# Values estimated by a neural network

FeS2(100)/MgTe(10-10) interface
functional: ML-r2SCAN+rVV10 with HSE06 band edges
valence-band offset (FeS2 minus MgTe): -0.28 eV

TiGa3(001)/AlN(11-20) interface, coincidence cell 2
functional: ML-r2SCAN+rVV10
remark: this method failed a lab check
ideal work of separation: 2.26 J m-2